Machine-learning estimates, not calculations

ML-r2SCAN gives Ta on interstitial sites carrying total charge +3 in rhombohedral LaAlO3 a migration enthalpy of 2.04 eV.
ML-estimated HSE06 predicts that aluminum hopping via vacancies in ZrO2 (P42/nmc) (tetragonal, on Zr's site, paired with a vacancy of Zr, charge -5) has a diffusion barrier of 2.65 eV.
ML-predicted r2SCAN gives Mo on interstitial sites in the +6 charge state in In2O3 (bixbyite) a migration barrier of 1.76 eV.
estimated r2SCAN gives the Cu_Y–V_Y complex in charge state -4 in Y2O3 (bixbyite) a kinetic barrier to long-range diffusion of 2.33 eV.
ML-r2SCAN gives the Mo interstitial in the +1 charge state in β-Ga2O3 a migration barrier of 0.56 eV.
ML-estimated r2SCAN predicts that the Ta interstitial carrying total charge +2 in Sc2O3 (bixbyite) has a migration enthalpy of 2.27 eV.
ML-estimated r2SCAN gives O atom at an interstitial site in the -2 charge state in SiC (3C) a migration enthalpy of 2.89 eV.
ML-estimated r2SCAN predicts that Cl on P moving with a neighbouring V_P in the +3 charge state in zinc-blende InP has a migration barrier of 2.19 eV.